Properties predicted by machine learning.

With ML-DFT (r2SCAN), we obtain for Si₂MoW₆N₉(11̄0) (No. 1) an adsorption energy of N by r2SCAN of -1.07 eV.
Calculations on La₈SnAg₂ (No. 12) with ML-DFT (r2SCAN) yield a formation energy of -0.26 eV per atom.
With ML-hybrid DFT (HSE06), we obtain for Ca₂₀Ge₇Pd₇Pt₂N₈ (No. 160) an estimated band gap of 0.00 eV.
With ML-r2SCAN+rVV10 with HSE06 band edges, we obtain for a Se vacancy in AgGeP₂Se₆ (No. 163) (under the most favorable growth conditions for the defect) (remark: further charges may be stable) a formation energy with Fermi level in mid gap of 0.64 eV.
With ML-DFT (r2SCAN), we obtain for AuScO₂ (No. 56) a hole mass of 0.81 m_e.
With ML-DFT (r2SCAN), we obtain for Sr₂₃PbHf₄O₃₂ (No. 65) a hole mass of 2.37 m_e.
With ML-r2SCAN+rVV10, we obtain for Fm-3m TbAs(100) on P42/mnm SnO2(100) (remark: this method failed a lab check) a work of separation of 1.13 J/m².
With ML-r2SCAN with HSE06 band edges, we obtain for In₂AsP (110) with a ZrZn₂ overlayer (remark: this method failed a lab check) an electron barrier of -0.17 eV.
With an ML model of a dielectric-dependent hybrid + SOC, we obtain for a BaTiO₃/K₀.₅Ag₀.₅TaO₃ heterostructure, strained to SrHfO₃ (001) (remark: this method failed a lab check) an electron barrier from the first layer into the second of 0.35 eV.
With ML-r2SCANh, we obtain for Dy₃Tl₅Se₁₂ (No. 230) (remark: without LO-TO splitting) a highest zone-center phonon frequency of 217 cm⁻¹.
With ML-PBE0, we obtain for BeTiO₃ (No. 148) an estimated band gap of 5.74 eV.
Calculations on the amorphous SiO₂/HfO₂ interface modified by an oxide layer of 75 at.% Lu and 25 at.% Sr on a cation basis with ML-DFT (r2SCAN) (remark: a learned potential made the glass; this method failed a lab check; the HfO2 is largely crystalline) yield a threshold shift of -0.497 V.